ML-r²SCAN predicts that TcCuAl2 (P4/mmm) has a d ln M/d ln V of 4.20.